A fitted model's guesses for possibly hypothetical materials (not simulated directly)

Calculations on cubic CdMg3O4 (P-43m, cubic) with ML-r2SCAN yield a mean linear thermal expansion at 300 K of 4.4 ppm/K.